At the ML-r2SCAN+rVV10 level, a Pd(100)/Bi2SnO5(100) (Cmc2_1) junction, coincidence cell 2 (remark: this method failed a lab check) shows a work of separation of 1.54 J/m². According to ML-r2SCAN+rVV10, a 6H SiC(0001)B/W2C(010) junction (remark: this method failed a lab check) has a work of separation of 5.66 J/m². According to ML-r2SCAN+rVV10, an Ir(111)/La2O2Se(0001) junction (remark: this method failed a lab check) has a work of separation of 1.48 J/m². At the ML-r2SCAN+rVV10 level, a Nb3Si2(111)/Si(110) junction, coincidence cell 2 (remark: this method failed a lab check) shows a work of separation of 3.16 J/m². At the ML-r2SCAN+rVV10 level, P-3m1 La2O2Se(01-11) on I4/mmm HfH2(101) (remark: this method failed a lab check) shows a work of separation of 1.13 J/m². At the ML-r2SCAN+rVV10 level, a Nb5B6(010)/TiC(100) junction (remark: this method failed a lab check) shows a work of separation of 4.19 J/m². According to ML-r2SCAN+rVV10, Pm-3m Ba3SnO(110) on P42/mnm NiF2(100) (remark: this method failed a lab check) has a work of separation of 1.15 J/m². At the ML-r2SCAN+rVV10 level, R-3m TlErS2(0001) on Pnma Sb2S3(100) (remark: this method failed a lab check) shows a work of separation of 0.20 J/m².